Surrogate-model predictions

compound & method & W_sep [J/m2] \\
\hline
Bi2Al4O9(100)/CuAlS2(101) & ML-estimated r2SCAN+rVV10 & 0.75 \\
V2AlC(0001)/LaGa2(0001) & ML-estimated r2SCAN+rVV10 & 3.95 \\
Zr5Al3C(10-10)/AuSn(10-10) & ML-estimated r2SCAN+rVV10 & 2.85 \\
α-W(110)/NbAs(001) & ML-estimated r2SCAN+rVV10 & 4.98 \\
FeCo(110)/LaH2(110) & ML-estimated r2SCAN+rVV10 & 2.15 \\
Fd-3m MgCu2(100) on I4/mmm Pt2Si(101) & ML-estimated r2SCAN+rVV10 & 2.84 \\
SrMoO4(101)/hexagonal GaN(10-10) & ML-estimated r2SCAN+rVV10 & 1.04 \\
Ca4Bi2O(001)/CaHBr(001) & ML-estimated r2SCAN+rVV10 & 0.19 \\